# A fitted model's guesses for possibly hypothetical materials

| crystal | space group | case | method | remark | result |
|---|---|---|---|---|---|
| Ba2Mo2P | C2/c | - | ML-r2SCAN meta-GGA | without LO-TO splitting | highest Γ-point phonon frequency 352 cm⁻¹ |
| La₀.₄₇Nb₀.₃₂W₀.₁₂Bi₀.₀₉O₂ glass | - | - | ML-r2SCAN+rVV10 | a learned potential made the glass | ΔEf -3.13 eV atom⁻¹ |
| amorphous Ge17As11Ga72 | - | - | ML-r2SCAN+rVV10 | a learned potential made the glass | ΔEf 0.08 eV atom⁻¹ |
| SnWO₃ | R3̄, no. 148 | (134̄1) facet | ML-r2SCAN meta-GGA | - | work function 4.09 eV |
| LiLu₂CuSe₄ | P2/m, no. 10 | (100) facet | ML-r2SCAN+rVV10 | - | E_surf 0.56 J m⁻² |
| Cmcm ZrSi2(010) on I-4 Cu2ZnGeTe4(001) | - | - | ML-r2SCAN+rVV10 | this method failed a lab check | work of separation per unit area 2.05 J m⁻² |
| SmYS₃ | P4/nmm, no. 129 | - | ML-r2SCAN meta-GGA | - | low-frequency dielectric constant 21.0 |
| K on a ZnTe(110) substrate | - | - | ML-r2SCAN meta-GGA | - | interface energy -2.05 J m⁻² |